ML-DFT (r2SCAN) predicts that monoclinic NaBa2AlSb3 [C2/m, no. 12] has a hole mass of 0.59 m_e.
ML-r2SCAN+rVV10 predicts that monoclinic CoAuSb6 [C2/m, no. 12] has a plasma frequency of 2.98 eV.
ML-r2SCAN, quasi-harmonic to first order predicts that orthorhombic FrCuO2 [Cmcm, no. 63] has a mean linear thermal expansion at 300 K by r2SCAN of 20.4 10⁻⁶/K.
ML-DFT (r2SCAN) predicts that Hf3CoN3 [P312] has a bulk modulus of 239 GPa.
ML-r2SCAN+rVV10 with HSE06 band edges predicts that the titanium dioxide (101) (I4_1/amd)/lead bromide (101) (Pnma) interface, lattice match 2 has a valence offset (film less substrate) of -1.31 eV.
ML-r2SCAN, from the Fermi surface gives trigonal Sc9Sn3C2 [P-3m1, no. 164] a mean plasma frequency of 2.37 eV.
ML-r2SCAN+rVV10 predicts that the (101) surface of Na2ThTe7AtPb3 [C2] has an ionization energy of 4.96 eV.
ML-DFT (r2SCAN) gives the (100) surface of Sr2VN3 [Cmc21] an ionization energy of 2.39 eV.
ML-r2SCAN+rVV10 with HSE06 band edges gives the zinc(10-10)/1L α-In2Se3 (octahedral indium down) contact (remark: this method failed a lab check) an electron barrier of -0.49 eV.
an ML model of the study of adsorption in HSE06 (starting from r2SCAN's structures) gives a (110) slab of tetragonal Ti3TcBi2 [P4/mmm, no. 123] an adsorption energy of O by HSE06 of -2.23 eV.
ML-r2SCAN+U+rVV10 and HSE06 predicts that tetragonal Pt2FeO3Br [P4/nmm, no. 129] has an electronic permittivity of 7.11.
ML-DFT (r2SCAN) gives amorphous Si57Ti27Y16 oxide (remark: a learned potential made the glass) a formation energy of -3.09 eV/atom.